Predictions of a model fitted to DFT for materials that may not exist

amorphous Ge81Al11Hf8 oxide
functional: ML-r2SCAN+rVV10
remark: a learned potential made the glass
formation energy: -2.00 eV/atom

amorphous Si45As18Se37
functional: ML-r2SCAN+rVV10
remark: a learned potential made the glass
formation energy: -0.15 eV/atom

amorphous HfZrLaAlO<sub>x</sub> (Hf:Zr:La:Al = 50:33:13:4)
functional: ML-r2SCAN+rVV10
remark: a learned potential made the glass
formation energy: -3.71 eV/atom

amorphous Ni66Hf18Zr16 oxide
functional: ML-r2SCAN+rVV10
remark: a learned potential made the glass
formation energy: -2.54 eV/atom